A dilute Ba solute in Ir (Fm-3m) was studied in ML-DFT-r2SCAN, where its solution energy relative to the elemental solute equals 5.51 eV.
Within ML-DFT-r2SCAN, Mg2Ni3Zn (100) (Cmme) is found to have an E_vac − EF of 4.10 eV.
Within ML-r2SCAN+rVV10, PdS2 monolayer on a Pt3Sn(111) electrode is found to have an energy per unit area to separate the interface into unrelaxed slabs of 1.09 J/m^2.
Within an ML model of the study of adsorption in HSE06+D4 (starting from r2SCAN+rVV10's structures), Sc3Se4 (100) (I-43m) is found to have a S* adsorption energy ΔE_ads (hybrid DFT, HSE06+D4) of -1.67 eV.
Ba6Ge3MoO15 (C2/c) (temperature: 300) was studied in ML-DFT-r2SCAN, where its direction-averaged phonon thermal conductivity of the isotopically pure crystal at 300 K from the Boltzmann transport equation with r2SCAN equals 0.76 W/m·K.
Within ML-DFT-r2SCAN, a dilute Hf solute in Al (Fm-3m) is found to have a solution energy relative to the elemental solute of -1.09 eV.
HfS2 monolayer on a Sb(0001) electrode was studied in ML-r2SCAN+rVV10 with HSE06 band edges (remark: this method failed a lab check), where its ΦBn equals 0.24 eV.
Within ML-DFT-r2SCAN, Mg3Fe4Sn (R-3m) is found to have a plasma frequency of 3.34 eV.